Estimates, from a fitted model

ML-estimated melting point T_m [K]:
RbNbS3 [Pbcm], 1102
GeNiSn, 983
BeTl2CdTe2Se, 935
Zr4Ni2Ag5, 1328
Ce2.9Tb0.1Ag0.81SnS7 [P6_3, #173], 1645
tungsten pentafluoride (WF5), 501
ZrIn4, 1110
Sn0.102Ti0.918S2, 1338
Sc26In9Ru8, 1433
LiTmF3, 1228
Se0.47O0.53, 511
La2Y, 1237
Cs2MgSi5O12, 1468
SnPb4S2I8, 681
W2N, 2592
SiH3Cl7, 203
AlBMoO6, 1146
LaS6, 814
Ti2BiF11, 666
Ba0.67Cd0.33F2, 1372
Al2SiSe [I-42d, #122], 1374
InBi3Br12, 539
P4I3Br9, 292
Sr2Zn(BO2)6, 1203